Surrogate-model predictions

In2O3, H on interstitial sites with charge +1, bixbyite by estimated r2SCAN → migration enthalpy 0.84 eV
germanium, Si_Ge-C_i complex by ML-predicted HSE06 (remark: shallow levels aren't counted) → +1/0 level relative to the VBM 0.04 eV
wurtzite GaN, Ge_Ga-N_Ga complex by ML-estimated HSE06 → binding energy (positive if they attract) (Ge_Ga(+1) + N_Ga(+2) → Ge_Ga–N_Ga(+3)) -0.77 eV
molybdenite (MoS2) (P63/mmc), one Zr atom in place of a host Mo atom adjacent to one Sr atom in place of a host Mo atom by ML-HSE06 → binding energy (positive if they attract) (Sr_Mo(-1) + Zr_Mo(-2) → Sr_Mo–Zr_Mo(-3)) -0.37 eV
HfZrO4 (Pc), B on the Zr site paired with a La_Zr substitution, an ordered alloy by ML-predicted HSE06 (remark: shallow levels aren't counted) → thermodynamic 0/-2 level above the valence band 1.46 eV
4H-SiC, Cl_C-Ti_C complex by ML-estimated HSE06 (remark: shallow levels aren't counted) → ε(0/-1) − E_V 2.83 eV
Ga2O3 (C2/m), He interstitial in charge state 0, β-phase by ML-HSE06 → migration barrier 0.53 eV
monoclinic ZrO2, substitutional Ba on the Zr site adjacent to Cl occupying one O site by estimated HSE06 (remark: shallow levels aren't counted) → +1/-1 level, VBM-referenced 1.47 eV
zinc-blende ZnSe, Hf at a site normally held by Zn adjacent to substitutional F on the Se site by estimated HSE06 → complex binding energy, F_Se(-1) + Hf_Zn(0) → F_Se–Hf_Zn(-1) 1.24 eV
wurtzite BeO, Se on O's site next to Si on O's site by surrogate HSE06 (remark: shallow levels aren't counted) → transition level above valence band (+2/+1) 3.24 eV
monoclinic HfO2, 1NN complex of an interstitial F atom with Br on the O sublattice by surrogate HSE06 (remark: shallow levels aren't counted) → transition level above valence band (0/-2) 5.38 eV
Al2O3 (R-3c), mobile interstitial Fe in charge state 0, corundum by estimated r2SCAN → kinetic barrier to long-range diffusion 2.17 eV
InGaZnO4 (P2/m), complex of substitutional hafnium on the indium sublattice and a Na_i interstitial, an ordered alloy by surrogate HSE06 → binding energy of the neutral pair -0.23 eV
wurtzite ZnO, complex of Sb substituting for Zn and substitutional Ti on the Zn site at nearest-neighbour separation by ML-estimated HSE06 → binding energy (positive if they attract) (Fermi level at the valence band's top) -2.24 eV
rhombohedral LaAlO3, potassium interstitial beside a barium atom occupying a lanthanum site by ML-estimated HSE06 → binding energy (positive if they attract) (Fermi level at mid-gap) 0.23 eV
ZrSiO4 (I41/amd), migration of interstitial Ta, zircon-type, charge +5 by ML-predicted r2SCAN → migration barrier 1.06 eV
zinc-blende InP, F on P's site next to Nb on In's site by ML-HSE06 → E_B (neutral) 0.86 eV
tetragonal SrTiO3, In on Ti's site next to Na on Sr's site by surrogate HSE06 → pair binding energy at total charge -1 0.06 eV
Y3Al5O12, mobile interstitial Co, q = +1, garnet by surrogate r2SCAN → rate-limiting migration barrier 0.68 eV
zinc-blende ZnS (F-43m), complex of an As_S substitution and a B atom occupying a Zn site by ML-predicted HSE06 → complex binding energy with E_F at the valence band's top 0.36 eV
In0.5Ga0.5As, with In and Ga in alternate (001) planes (the real alloy is mostly random), P at a site normally held by In next to Sc occupying one Ga site by estimated HSE06 → binding energy when E_F lies at the conduction band's bottom 0.31 eV
rhombohedral LiTaO3, Ni on interstitial sites in charge state +3 by ML-estimated r2SCAN → rate-limiting migration barrier 1.96 eV
orthorhombic Si2N2O, C in place of one O atom paired with a K atom at an interstitial site by ML-HSE06 → binding energy of the pair in charge state +1 0.31 eV
diamond cubic Si, B replacing a Si atom paired with Br at a Si site by ML-estimated HSE06 → binding energy of the pair in charge state +1 0.97 eV